Values estimated by a neural network for materials that may not exist (not calculations):

formula & symmetry & theory & Debye-averaged speed of sound [km s⁻¹] \\
\hline
Al5Ir & C2/m & ML-r2SCAN meta-GGA & 3.68 \\
orthorhombic GaPt$_3$Nd$_3$ & Cmcm, #63 & ML-r2SCAN meta-GGA & 1.56 \\
orthorhombic Y$_3$Th$_2$Si$_4$Ag & Pmm2, #25 & ML-r2SCAN meta-GGA & 3.10 \\
CuO$_{12}$Sn$_{4}$Tb$_{2}$ & P$\bar{1}$ & ML-r2SCAN meta-GGA & 3.35 \\
monoclinic Ga$_{10}$Ca$_3$GeO$_{20}$ & C2/m, #12 & ML-r2SCAN meta-GGA & 3.68 \\
HfPd6Sn & P4/mmm & ML-r2SCAN meta-GGA & 2.78 \\
rhombohedral Al$_9$Ba$_2$Sr$_3$ & R-3m, #166 & ML-r2SCAN meta-GGA & 3.34 \\
EuLa9Ag2 & P4/mbm & ML-r2SCAN meta-GGA & 1.62 \\
cubic Zr$_2$O$_2$Te & P-43m, #215 & ML-r2SCAN meta-GGA & 3.50 \\
trigonal V$_7$NbMn$_2$As$_{16}$ & P31m, #157 & ML-r2SCAN meta-GGA & 3.42 \\
Mg14NiZn & Amm2 & ML-r2SCAN meta-GGA & 3.67 \\
orthorhombic Sr$_2$Se$_3$O$_8$ & Pcc2, #27 & ML-r²SCAN+rVV10 & 2.34 \\
cubic VMg$_6$H$_{16}$ & Fm-3m, #225 & ML-r2SCAN meta-GGA & 5.27 \\
tetragonal CrAlYO$_6$ & P4$_2$nm, #102 & ML-r2SCAN meta-GGA & 4.36 \\
orthorhombic Zn$_5$Co & Cmmm, #65 & ML-r2SCAN meta-GGA & 2.67 \\
triclinic Sm$_2$Fr$_2$P$_4$Se$_3$S$_9$ & P-1, #2 & ML-r2SCAN meta-GGA & 1.78 \\